None of the values below was calculated or measured; each is a machine-learned estimate of what the named method would yield. Some random noise has been added.

Here the segregation energy (negative when the best interface site is more stable than a site inside the semiconductor) for Se occupying one Si site at the interface that Si(001) forms with RhGe (MnP type) (remark: an idealized interface) is given by surrogate r2SCAN as about -2.05 eV.
The table lists the surrogate HSE06 complex binding energy (sum of the two neutral formation energies minus that of the neutral pair) for Hf on the Si sublattice immediately neighbouring Sc at an interstitial site in silicon as 1.1 eV.
Applied to the complex formed when interstitial N joins a vacancy decorated with three Se on adjacent substitutional sites in Ge (Fd-3m), surrogate HSE06 gives the capture energy (drop in energy on adding one neutral interstitial to the neutral cluster) as 1.5 eV.
Turning to a substitutional Bi atom in the first coordination shell of interstitial Zn in Si (Fd-3m), the surrogate HSE06 binding energy (energy released when two neutral defects form a neutral pair) amounts to 0.1 eV.
Density functional theory with surrogate r2SCAN puts the relaxed separation work (lower of the values for leaving the impurity on the film or on the substrate) for Pd(111) on wolframite-type ZnWO4(010) with an amount of Al equivalent to 0.15 ML between them (remark: not checked against measurements) at about 1.2 J/m2.
